{"compound": "Mg₂Sn(110) [Fm3̄m] with an InVO₄(011) [Cmcm] overlayer, lattice match 3", "method": "ML-r2SCAN+rVV10", "remark": "this method failed a lab check", "separation work [J m⁻²]": 1.57}
{"compound": "ZnO(112̄0) [P6₃mc] with an AuZn(100) [Pm3̄m] overlayer", "method": "ML-r2SCAN+rVV10", "remark": "this method failed a lab check", "separation work [J m⁻²]": 1.61}
{"compound": "BaHBr(001) [P4/nmm] with a PbSb₂O₆(112̄0) [P3̄1m] overlayer, lattice match 2", "method": "ML-r2SCAN+rVV10", "remark": "this method failed a lab check", "separation work [J m⁻²]": 0.44}
{"compound": "NbSb₃(001) [P2₁/m] with a Mo₂C(101) [Pbcn] overlayer", "method": "ML-r2SCAN+rVV10", "remark": "this method failed a lab check", "separation work [J m⁻²]": 2.85}
{"compound": "BaTiO₃(100) [P4mm] with a Ba₄Ta₂O₉(0001) [P6₃/m] overlayer, lattice match 3", "method": "ML-r2SCAN+rVV10", "remark": "this method failed a lab check", "separation work [J m⁻²]": 1.10}
{"compound": "Te(101̄0) [P3₁21] with a CaO₂H₂(0001) [P3̄m1] overlayer", "method": "ML-r2SCAN+rVV10", "remark": "this method failed a lab check", "separation work [J m⁻²]": 0.22}
{"compound": "LaCu₂(0001) [P6/mmm] with a KMgF₃(110) [Pm3̄m] overlayer", "method": "ML-r2SCAN+rVV10", "remark": "this method failed a lab check", "separation work [J m⁻²]": 0.88}
{"compound": "AlAs(111)A [F4̄3m] with a KF(100) [Fm3̄m] overlayer", "method": "ML-r2SCAN+rVV10", "remark": "this method failed a lab check", "separation work [J m⁻²]": 0.85}
{"compound": "Pnma Ca2GeO4(100) on P63/m Ba4Ta2O9(0001)", "method": "ML-r2SCAN+rVV10", "remark": "this method failed a lab check", "separation work [J m⁻²]": 1.49}
{"compound": "BaO(100) [Fm3̄m] with a WN(101̄0) [P6̄m2] overlayer", "method": "ML-r2SCAN+rVV10", "remark": "this method failed a lab check", "separation work [J m⁻²]": 0.79}
{"compound": "YP(100) [Fm3̄m] with a Mg(0001) [P6₃/mmc] overlayer", "method": "ML-r2SCAN+rVV10", "remark": "this method failed a lab check", "separation work [J m⁻²]": 0.96}
{"compound": "I4/mcm W2B(211) on F-43m YNiBi(110)", "method": "ML-r2SCAN+rVV10", "remark": "this method failed a lab check", "separation work [J m⁻²]": 2.98}